# Neural-network predictions for known or invented materials (not simulated directly)

Compound & Space group & Method & Modulus of elasticity in shear [GPa] \\
\hline
orthorhombic Ca₃Mo₂O₇ & Cmc2₁ & ML-DFT-r2SCAN & 67 \\
CuCo5 & Cmmm & ML-r²SCAN+rVV10 & 91 \\
MgRuCuGa & Pmmm & ML-DFT-r2SCAN & 72 \\
trigonal BaSc₁₅Te₁₆ & P3̄m1 & ML-r²SCAN+rVV10 & 34.4 \\
triclinic K₃Na₂LiP₁₈ & P1 & ML-r²SCAN+rVV10 & 7.5 \\
triclinic Ca₃Mn₂Ir₂O₁₂ & P1 & ML-r²SCAN+U & 81 \\
tetragonal BaAu₂Ge₂Si & P4/mmm & ML-DFT-r2SCAN & 33.1 \\
tetragonal AgUF₆ & P4₂/mcm & ML-r²SCAN+U & 8.5 \\
orthorhombic SmIrGe₂ & Cmcm & ML-DFT-r2SCAN & 39.5 \\
rhombohedral CaMnSe₂ & R3̄m & ML-DFT-r2SCAN & 34.4 \\
monoclinic Al₂TaV₃O₁₃ & C2/m & ML-DFT-r2SCAN & 70 \\
monoclinic SrRh₂Si₉ & C2/c & ML-DFT-r2SCAN & 76 \\
monoclinic As₂Se₅ & P2₁/c & ML-DFT-r2SCAN & 4.56 \\
cubic Mg₂Hf₃Te₈ & P2₁3 & ML-r²SCAN+rVV10 & 17.3 \\
Zr2GaRh2CuAl2 & Cm & ML-DFT-r2SCAN & 53 \\
GeS2 & C222 & ML-DFT-r2SCAN & 14.1 \\
orthorhombic LaPtCd & Cmcm & ML-DFT-r2SCAN & 29.5 \\
La2RuFe2Ge4 & I4/mmm & ML-DFT-r2SCAN & 53 \\
hexagonal La₄NbP₅ & P6₃/mmc & ML-DFT-r2SCAN & 48.3 \\
orthorhombic Ni₅GeSb & Cmcm & ML-r²SCAN+rVV10 & 61 \\
orthorhombic CsY₁₈Au₃₈ & Fmm2 & ML-DFT-r2SCAN & 26.1 \\
monoclinic Cr₃Ru₈Sn₅ & C2/m & ML-DFT-r2SCAN & 100 \\
monoclinic SrLa₂Cl₈ & C2/m & ML-DFT-r2SCAN & 12.9 \\
monoclinic V₃O₆Br & Cm & ML-DFT-r2SCAN & 36.6 \\